ML estimates for known or invented materials (not calculations):

At the ML-r2SCAN+rVV10 level, a film of cubic RbBr(100) on rhombohedral NaLuS2(0001) (remark: this method failed a lab check) shows a work per unit area to separate the interface into two free surfaces of 0.43 J m⁻².
At the ML-r2SCAN+rVV10 level, a film of tetragonal TaMoN(001) on bcc K(110) (remark: this method failed a lab check) shows a work per unit area to separate the interface into two free surfaces of 0.53 J m⁻².
According to ML-r2SCAN+rVV10, Fm-3m Co(100) on Im-3m V(100) (remark: this method failed a lab check) has a work per unit area to separate the interface into two free surfaces of 4.92 J m⁻².
According to ML-r2SCAN+rVV10, a film of orthorhombic YF3(010) on cubic Li3Sb(110), coincidence cell 2 (remark: this method failed a lab check) has a work per unit area to separate the interface into two free surfaces of 0.73 J m⁻².
According to ML-r2SCAN+rVV10, a film of cubic ErNiSb(110) on hexagonal Pm(0001) (remark: this method failed a lab check) has a work per unit area to separate the interface into two free surfaces of 2.36 J m⁻².
According to ML-r2SCAN+rVV10, a film of hexagonal SrAg5(0001) on SiC(110) (F-43m) (remark: this method failed a lab check) has a work per unit area to separate the interface into two free surfaces of 1.92 J m⁻².
At the ML-r2SCAN+rVV10 level, a film of cubic InAs(110) on monoclinic SrAl4O7(001) (remark: this method failed a lab check) shows a work per unit area to separate the interface into two free surfaces of 0.92 J m⁻².
According to ML-r2SCAN+rVV10, a film of cubic CdS(110) on C-type Dy2O3(110) (remark: this method failed a lab check) has a work per unit area to separate the interface into two free surfaces of 0.82 J m⁻².
According to ML-r2SCAN+rVV10, I41md TaP(001) on P42/nmc ZrO2(001) (remark: this method failed a lab check) has a work per unit area to separate the interface into two free surfaces of 2.90 J m⁻².
At the ML-r2SCAN+rVV10 level, a film of tetragonal TaAs(001) on Ruddlesden-Popper Ca3Ti2O7(100), coincidence cell 2 (remark: this method failed a lab check) shows a work per unit area to separate the interface into two free surfaces of 1.95 J m⁻².
At the ML-r2SCAN+rVV10 level, P-3m1 SrMg2N2(0001) on Fm-3m CaS(100) (remark: this method failed a lab check) shows a work per unit area to separate the interface into two free surfaces of 0.68 J m⁻².
At the ML-r2SCAN+rVV10 level, P-3m1 Ag2F(01-11) on Pn-3m Cu2O(111) (remark: this method failed a lab check) shows a work per unit area to separate the interface into two free surfaces of 1.41 J m⁻².
At the ML-r2SCAN+rVV10 level, a film of cubic Co2MnSi(110) on layered antiperovskite Na4OI2(001) (remark: this method failed a lab check) shows a work per unit area to separate the interface into two free surfaces of 0.47 J m⁻².
At the ML-r2SCAN+rVV10 level, a film of hexagonal CaAgP(0001) on hexagonal MoSe2(0001), coincidence cell 2 (remark: this method failed a lab check) shows a work per unit area to separate the interface into two free surfaces of 0.60 J m⁻².
At the ML-r2SCAN+rVV10 level, P42/mnm MgSb2O6(101) on P21/c ZnAs2(100) (remark: this method failed a lab check) shows a work per unit area to separate the interface into two free surfaces of 1.08 J m⁻².
According to ML-r2SCAN+rVV10, a film of hexagonal PtSn(10-10) on cubic Ge(110), coincidence cell 2 (remark: this method failed a lab check) has a work per unit area to separate the interface into two free surfaces of 1.69 J m⁻².
According to ML-r2SCAN+rVV10, P41212 TeO2(100) on Pm-3m YPd3(100) (remark: this method failed a lab check) has a work per unit area to separate the interface into two free surfaces of 2.30 J m⁻².
According to ML-r2SCAN+rVV10, a film of cubic LaP(100) on NaCl-type NdSb(100), coincidence cell 2 (remark: this method failed a lab check) has a work per unit area to separate the interface into two free surfaces of 0.94 J m⁻².
At the ML-r2SCAN+rVV10 level, a film of orthorhombic TiP2S6(100) on hexagonal K3Sb(10-10) (remark: this method failed a lab check) shows a work per unit area to separate the interface into two free surfaces of 0.58 J m⁻².
According to ML-r2SCAN+rVV10, a film of fcc Ni(100) on hexagonal PdTe(10-10) (remark: this method failed a lab check) has a work per unit area to separate the interface into two free surfaces of 2.55 J m⁻².
According to ML-r2SCAN+rVV10, a film of bcc Li(111) on tetragonal MgF2(101), coincidence cell 2 (remark: this method failed a lab check) has a work per unit area to separate the interface into two free surfaces of 0.64 J m⁻².
At the ML-r2SCAN+rVV10 level, a film of tetragonal CuAu(101) on cubic La(110), coincidence cell 2 (remark: this method failed a lab check) shows a work per unit area to separate the interface into two free surfaces of 2.58 J m⁻².
According to ML-r2SCAN+rVV10, a film of monoclinic Sr2B2O5(001) on tetragonal W5Si3(101) (remark: this method failed a lab check) has a work per unit area to separate the interface into two free surfaces of 1.56 J m⁻².
At the ML-r2SCAN+rVV10 level, C2/m Ga4GeO8(001) on Im-3m Na(100) (remark: this method failed a lab check) shows a work per unit area to separate the interface into two free surfaces of 1.66 J m⁻².
At the ML-r2SCAN+rVV10 level, Fm-3m TiC(100) on Ia-3 Lu2O3(100) (remark: this method failed a lab check) shows a work per unit area to separate the interface into two free surfaces of 1.14 J m⁻².
At the ML-r2SCAN+rVV10 level, P6/mmm ScB2(10-11) on Fd-3m La2Hf2O7(110) (remark: this method failed a lab check) shows a work per unit area to separate the interface into two free surfaces of 1.11 J m⁻².
At the ML-r2SCAN+rVV10 level, a film of cubic CoSi2(111) on hcp Os(10-10) (remark: this method failed a lab check) shows a work per unit area to separate the interface into two free surfaces of 4.58 J m⁻².
According to ML-r2SCAN+rVV10, a film of cubic Si(100) on tetragonal CuAl2(110), coincidence cell 3 (remark: this method failed a lab check) has a work per unit area to separate the interface into two free surfaces of 2.26 J m⁻².
At the ML-r2SCAN+rVV10 level, a film of tetragonal Na3PaF8(110) on cubic RuAl(110), coincidence cell 3 (remark: this method failed a lab check) shows a work per unit area to separate the interface into two free surfaces of 0.64 J m⁻².
At the ML-r2SCAN+rVV10 level, a film of orthorhombic TiSi(001) on α-BiNbO4(010) (remark: this method failed a lab check) shows a work per unit area to separate the interface into two free surfaces of 1.44 J m⁻².
According to ML-r2SCAN+rVV10, a film of cubic Sc4C3(110) on cubic CsPbBr3(110), coincidence cell 2 (remark: this method failed a lab check) has a work per unit area to separate the interface into two free surfaces of 1.51 J m⁻².
At the ML-r2SCAN+rVV10 level, a film of cubic Ar(100) on rhombohedral KDyS2(10-14) (remark: this method failed a lab check) shows a work per unit area to separate the interface into two free surfaces of 0.13 J m⁻².